{"compound": "crystalline VC–a-Al2O3 interface, interfacial oxygen 7 nm⁻²", "method": "ML-r²SCAN", "remark": "a learned potential made the glass; this method failed a lab check", "effective work function [eV]": 4.76}
{"compound": "Co3W–a-Al2O3 interface", "method": "ML-r²SCAN", "remark": "a learned potential made the glass; this method failed a lab check", "effective work function [eV]": 4.32}